These calculated values have been blurred a little, so none is exact

compound  space group  case  theory  remark  result
InGaZnO4  P2/m  Sn migration by the interstitial mechanism, ordered crystalline, charge +4  approximate r²SCAN  In r2SCAN a form with the displaced host atom further from the guest, or the host further rearranged, lies up to 0.9 eV below the lowest compact form  migration energy along [0 1 0] 1.43 eV
zinc-blende ZnS  -  vacancy-mediated Sn diffusion on the Zn sublattice, q = 0  approximate HSE06  -  E_m (3D) 1.25 eV
4H-SiC  P63mc  C on Si's site next to F on C's site  approximate HSE06  -  complex binding energy ((C_Si-F_C)[+3] formed from C_Si[0] + F_C[+3], positive means attraction) 2.03 eV
HfZrO4  Pc  Na migration by the interstitial mechanism, ordered ferroelectric, charge +1  approximate r²SCAN  -  migration energy along [1 0 0] 2.47 eV
zinc-blende InP  F-43m  Sn on In's site next to interstitial H  approximate HSE06  -  complex binding energy ((Sn_In-H_i)[0] formed from Sn_In[+1] + H_i[-1], positive means attraction) 1.03 eV
monoclinic ZrO2  P2_1/c, no. 14  Sc at the Zr position paired with C at the O position  approximate HSE06  -  complex binding energy ((C_O-Sc_Zr)[-3] formed from C_O[-2] + Sc_Zr[-1], positive means attraction) -0.74 eV
zinc-blende GaP  -  interstitial Zr (Zr_i) diffusion, q = +1, unpaired electrons: 3  approximate r²SCAN  If the spin changes on the way, to 1 unpaired electrons, the barrier in r2SCAN could be as low as 1.49 eV; If the spin changes on the way, to 1 unpaired electrons, the barrier in HSE06 could be as low as 1.59 eV  E_m (3D) 2.56 eV
hexagonal La2O3  P-3m1, no. 164  Sr at the La position paired with N at the O position  approximate HSE06  the host may rearrange around N_O–Sr_La(+1)  (-1/+1) thermodynamic transition level below the conduction band edge 3.15 eV